Rb2PbCd2Te4 (C2/m, #12), neutral missing Rb atom, Rb-rich by ML-r2SCAN+rVV10 => formation energy 3.19 eV
amorphous Y16.7Hf14.5Al5.9O62.9 by ML-r2SCAN+rVV10 (remark: a learned potential made the glass) => density 6.71 g/cm³
ReVC2(100) slab (P4/mmm, #123) by ML-DFT (r2SCAN) => vacuum work function 4.42 eV
AcMgReO6 (P312, #149) by ML-DFT (r2SCAN) (remark: without LO-TO splitting) => maximum zone-center phonon frequency (no LO-TO splitting) 808 cm⁻¹
Hf5Ti11O32 (I-4m2, #119) by ML-r2SCAN+rVV10 => estimated energy gap 2.75 eV
Cr3Ni3Mo2N2 (Pm-3m, #221) by ML-DFT (r2SCAN) => shear modulus of elasticity 120 GPa
amorphous Hf30.8Ti7.7O30.8N30.8 by ML-r2SCAN with HSE06's shift (remark: a learned potential made the glass; this method failed a lab check) => estimated Tauc-plot optical bandgap 3.04 eV
Si2SO6 (P4_2/mnm, #136) by ML-r2SCAN+rVV10 => estimated energy gap 4.21 eV
WAlGe(0001) slab (P3_212, #153) by ML-DFT (r2SCAN) => r²SCAN adsorption energy of COOH -1.85 eV
amorphous La0.9Ga0.1O1.5/Ga2AsP gate stack by ML-r2SCAN with hybrid band edges (remark: a learned potential made the glass; this method failed a lab check) => ΔEc (barrier for electrons) 1.50 eV
RbSnSb(10-10) slab (P6_3mc, #186) by an ML model of the study of adsorption in HSE06 (starting from r2SCAN+rVV10's structures) => E_ads of CO (HSE06) -0.17 eV
KMgP3O9 (P-6c2, #188), substitutional Li impurity at the Mg site by ML-r2SCAN with HSE06 band edges (remark: further charges may be stable) => (0/-) defect level above the top of the valence band 1.86 eV
Sc8Mg3 (C2/m, #12) by ML-DFT (r2SCAN) => estimated energy gap 0.00 eV
ZrSnO3 (R-3, #148), neutral missing Zr atom, Zr-rich by ML-r2SCAN+U => formation energy 11.36 eV
BaCaSi (Pnma, #62), C interstitial by an ML model of the study of a defect (r2SCAN, against HSE06's band edges) (remark: further charges may be stable) => defect formation energy (DFE) with EF at the center of the band gap, under defect-favoring growth conditions 1.67 eV
LaRhCuSn2 (P2_1/m, #11) by ML-DFT (r2SCAN) => compression modulus 99 GPa
CuCd(SeO3)2 (P2_1/c, #14) by ML-DFT (r2SCAN) => hole effective mass 10.2 m0
P-1 In4Sn3O12(001) on P63/mmc Ti3Al(0001) by ML-r2SCAN+rVV10 (remark: this method failed a lab check) => interfacial work of separation 4.66 J/m²
amorphous Si21.1Al8.9Sc5.7O64.2 by ML-DFT (r2SCAN) (remark: a learned potential made the glass) => estimated gap with tail states 4.34 eV
Sc6STe2 (P-62m, #189) by ML-r2SCAN+rVV10 => ωp 1.97 eV
Na4Mg4Zn4Ta7VN20 (P1) by ML-hybrid DFT (HSE06) => enthalpy of formation -0.84 eV/atom
LaI2Br (C2/m) by ML-r2SCAN+rVV10 => hole effective mass 1.54 m0
CsThO2F (P2_1/m, #11) by ML-r2SCAN+rVV10 => hole effective mass 3.6 m0
junction between InGaAs (31.25% In) and In0.4375Al0.5Ga0.0625As grown on GaAs(001) by ML-HSE06 + SOC (remark: this method failed a lab check) => barrier height for electrons going from In0.3125Ga0.6875As to In0.4375Al0.5Ga0.0625As 0.42 eV
La2ZrNa3(110) slab (C2/m, #12) by ML-DFT (r2SCAN) => γ_surf 0.47 J/m²
AuCu/β-Ga2O3(100) stack by ML-DFT (r2SCAN) => interfacial energy 1.51 J/m²
Ba3RhZn3 (Cmcm, #63) by ML-DFT (r2SCAN) => estimated energy gap 0.00 eV
Ga4PdO8 (C2/m) by ML-r2SCANh => static εr 10.2
Sc4Ir7P6 (R3m, #160) by ML-DFT (r2SCAN) => estimated energy gap 0.00 eV
Y2BiO2(101)/Ir(111) interface by ML-r2SCAN+rVV10 (remark: this method failed a lab check) => interfacial work of separation 2.18 J/m²
amorphous B68Si23Co9 oxide by ML-r2SCAN with HSE06's shift (remark: a learned potential made the glass; this method failed a lab check) => estimated Tauc-plot optical bandgap 5.95 eV
YTa3S6 (P6_322, #182) by ML-hybrid DFT (HSE06) => estimated energy gap 0.98 eV